Machine-learning estimates, not calculations

formula  symmetry  case  theory  binding energy of the complex for La_Al⁰ + Cu_i⁻ ⇌ (La_Al–Cu_i)⁻ (isolated defects minus complex) [eV]
α-Al2O3  R-3c  La on Al's site next to interstitial Cu  ML-estimated HSE06 hybrid DFT  0.76